About these data: all values are estimated by a machine-learned model of the named method and are neither calculated nor measured. Some random noise has been added.

Our ML-predicted DFT (r2SCAN) estimate of the dopant segregation energy (best interface site relative to the semiconductor interior, negative if the interface is preferred) for selenium substituting for Ge in the interfacial region of Ti$_{2}$Ga$_{3}$/Ge (111) (remark: an idealized interface) is -2.10 eV.
For the relaxed adhesion energy (work per area to split the interface, minimized over which surface keeps the impurity) for the Zn (0001)/ζ-Fe2N-structured W$_{2}$C (101) stack with 8.2 fluorine atoms per square nanometre between the layers (remark: not checked against measurements), the ML-predicted DFT (r2SCAN) value is 0.60 J/m2.
ML-predicted hybrid DFT (HSE06) puts the association energy (isolated defects minus complex) for neutral pair from neutral constituents for the Si vacancy next to Cr replacing Si (V<sub>Si</sub>–Cr<sub>Si</sub>) in zinc-blende Si<sub>0.5</sub>Ge<sub>0.5</sub> (compositionally ordered alloy) at 0.44 eV.
Our ML-predicted r2SCAN+rVV10 estimate of the work of adhesion (energy per area to part the interface into relaxed surfaces, leaving the impurity where the energy is lower) for the interface between Rh (111) and HfO$_{2}$ (001) (baddeleyite type) containing 5.1 sulfur atoms per square nanometre (remark: this method failed a lab check: a work of adhesion's change between two substrates) is about 0.5 J/m2.
Checked the ML-predicted DFT (r2SCAN) dopant segregation energy for the F_i defect placed at the Mo$_{3}$Si-on-Si (111) interface (remark: an idealized interface) and got -0.58 eV.
The ML-predicted hybrid DFT (HSE06) data give the binding energy (positive if they attract) (between neutral defects) for As on B's site next to Be on B's site in h-BN (P63/mmc) as 4.6 eV.
[ML-predicted r2SCAN+rVV10] The work of separation after relaxation for HfO$_{2}$ (101) (tetragonal zirconia type) covered first with 2.2 atoms/nm² of oxygen and then with Al (111) (remark: this method failed a lab check: a work of adhesion's change between two substrates) is 1.0 J/m2.
